# Values estimated by a neural network for materials that may not exist

## Ga6ReO12 (space group R-3), at 300 kelvin
ML-r2SCAN results
lattice thermal conductivity without isotope scattering: 3.09 W/mK

## SiO2/HfO2 (amorphous, oxide dipole layer with P/Mg = 75/25)
ML-r2SCAN results
remark: a learned potential made the glass; this method failed a lab check; the HfO2 is largely crystalline
V_th shift: -0.414 V

## CsScSnBr6 (space group P312)
ML-r2SCAN+rVV10 results
effective mass (holes): 11.5 m_0

## Ca3InN3 (space group Pnma), Zn(In) center, in the growth environment that most promotes this defect
ML-r2SCAN with HSE06 band edges results
remark: further charges may be stable
defect formation energy at mid-gap: 0.96 eV

## KMnIn12Br3Cl12 (space group R3c)
ML-HSE06 results
estimated E_g: 2.17 eV

## Rb4ThO4 (space group C2/m)
ML-r2SCAN results
modulus of elasticity in shear: 11.5 GPa

## crystalline MoZn on amorphous HfO2
ML-r2SCAN results
remark: a learned potential made the glass
unrelaxed W_ad: 1.86 J m⁻²

## a-Zr0.7Si0.3O1.71N0.19/GaN interface
ML-r2SCAN with hybrid band edges results
remark: a learned potential made the glass; this method failed a lab check
electron tunneling barrier: 1.72 eV

## Hf4Zr3BiSe8S16 (space group P-1)
ML-HSE06 results
estimated E_g: 0.35 eV

## MnSiSe6 (space group C2/m)
ML-r2SCAN+rVV10 results
modulus of elasticity in shear: 15.9 GPa

## FeCo3Rh4 (space group Im-3m)
ML-PBEsol results
ρ(300 K): 5.1 μΩ cm

## amorphous Ti67Pb33 oxide
ML-r2SCAN+rVV10 results
remark: a learned potential made the glass
elastic modulus: 71 GPa

## SrCd3S4 (space group R-3m)
an ML model of an optimally tuned hybrid with spin-orbit coupling results
estimated E_g: 2.48 eV

## interface of InxGa1−xAs (x = 0.625) with AlAs1−xSbx (x = 0.75), coherently strained to (001)-oriented In0.1875Ga0.8125Sb
ML-HSE06 + SOC results
remark: this method failed a lab check
valence-band edge of In0.625Ga0.375As above that of AlAs0.25Sb0.75: 0.07 eV

## Dy3AlSb2O11 (space group Pc)
ML-r2SCAN results
E_f: -2.94 eV per atom

## HfTi4N4 (space group I4/m), (001) slab
ML-RPBE results
RPBE-calculated nitrogen adsorption energy ΔE_N*: -2.66 eV